Learned estimates of DFT results for materials that may not exist:

With ML-HSE06 hybrid DFT, we obtain for N substituting for O in MgBaO2 [Cmcm, No. 63] (remark: further charges may be stable) an acceptor ionization energy (0/1−) of 2.53 eV.
With ML-r2SCAN with HSE06 band edges, we obtain for a vacant Cu site in gruzdevite (Hg3Cu6Sb4S12) (remark: further charges may be stable) an acceptor ionization energy (0/1−) of 0.00 eV.
Calculations on N on S's site in Cu2ZnSiS4 [Pmn21] with ML-DD-RSH-CAM (remark: further charges may be stable) yield an acceptor ionization energy (0/1−) of 1.43 eV.
With ML-r2SCAN with HSE06 band edges, we obtain for Li on Zn's site in Na5NpZnHgS7 [Pmc21] (remark: further charges may be stable) an acceptor ionization energy (0/1−) of 0.56 eV.
Calculations on Ir substituting for Y in yttrium carbonate [I213, No. 199] with ML-HSE06 hybrid DFT (remark: further charges may be stable) yield an acceptor ionization energy (0/1−) of 3.90 eV.
Calculations on Ag substituting for Hg in Mg3HgS4 [P-43m, No. 215] with ML-r2SCAN+rVV10 with HSE06 band edges (remark: further charges may be stable) yield an acceptor ionization energy (0/1−) of 1.23 eV.
With ML-r2SCAN+rVV10 with HSE06 band edges, we obtain for Mn substituting for Cu in copper(I) dicyanamide [Cmcm, No. 63] (remark: further charges may be stable) an acceptor ionization energy (0/1−) of 3.28 eV.
With ML-HSE06 hybrid DFT, we obtain for a H interstitial in monoclinic bismuth titanate (remark: further charges may be stable) an acceptor ionization energy (0/1−) of 3.62 eV.
Calculations on O vacancy in Sr2LaNbO6 [C2/m] with ML-HSE06 hybrid DFT (remark: further charges may be stable) yield an acceptor ionization energy (0/1−) of 4.47 eV.
Calculations on a vacant Cr site in CrRbP2Se4S3 [C2, No. 5] with ML-HSE06 hybrid DFT (remark: further charges may be stable) yield an acceptor ionization energy (0/1−) of 0.99 eV.
Calculations on Mg substituting for Sc in Ta3ScO9 [C2/c, No. 15] with ML-r2SCAN with HSE06 band edges (remark: further charges may be stable) yield an acceptor ionization energy (0/1−) of 1.23 eV.
Calculations on P on Si's site in BaSc2Si3O10 [P21/m] with ML-r2SCAN with HSE06 band edges (remark: further charges may be stable) yield an acceptor ionization energy (0/1−) of 5.62 eV.
Calculations on N substituting for S in SnAg2BaSeS3 [P1, No. 1] with ML-r2SCAN+rVV10 with HSE06 band edges (remark: further charges may be stable) yield an acceptor ionization energy (0/1−) of 0.03 eV.
Calculations on Sc on In's site in In3TlN4 [Cm] with ML-r2SCAN with HSE06 band edges (remark: further charges may be stable) yield an acceptor ionization energy (0/1−) of 1.23 eV.
With ML-DD-RSH-CAM, we obtain for a vacant Zn site in ZnMgLa2Se5 [Cmc21, No. 36] (remark: further charges may be stable) an acceptor ionization energy (0/1−) of 0.68 eV.
With ML-r2SCAN with HSE06 band edges, we obtain for O substituting for Si in BeAg2SiSe4 [I-4, No. 82] (remark: further charges may be stable) an acceptor ionization energy (0/1−) of 1.15 eV.
Calculations on Cr on Nb's site in Ag3NbSe2Te2 [Cmm2] with ML-HSE06 hybrid DFT (remark: further charges may be stable) yield an acceptor ionization energy (0/1−) of 0.47 eV.
Calculations on W substituting for Ta in TaLaSr2O6 [P21/c, No. 14] with ML-HSE06 hybrid DFT (remark: further charges may be stable) yield an acceptor ionization energy (0/1−) of 4.42 eV.
Calculations on Si vacancy in SnSiS3 [P21/c] with ML-r2SCAN+rVV10 with HSE06 band edges (remark: further charges may be stable) yield an acceptor ionization energy (0/1−) of 0.68 eV.
Calculations on a H interstitial in AlAuTe2 [Ibam, No. 72] with ML-DD-RSH-CAM (remark: further charges may be stable) yield an acceptor ionization energy (0/1−) of 1.27 eV.
Calculations on Si substituting for Sb in lanthanum orthoantimonate [P21/c, No. 14] with ML-r2SCAN with HSE06 band edges (remark: further charges may be stable) yield an acceptor ionization energy (0/1−) of 1.67 eV.
Calculations on Nb on Si's site in BeSiAsP [I212121] with ML-DD-RSH-CAM (remark: further charges may be stable) yield an acceptor ionization energy (0/1−) of 1.27 eV.
With ML-HSE06 hybrid DFT, we obtain for interstitial B in K3BP2 [C2/c, No. 15] (remark: further charges may be stable) an acceptor ionization energy (0/1−) of 1.75 eV.
Calculations on C on S's site in Mg2GeS4 [Pnma] with ML-HSE06 hybrid DFT (remark: further charges may be stable) yield an acceptor ionization energy (0/1−) of 1.87 eV.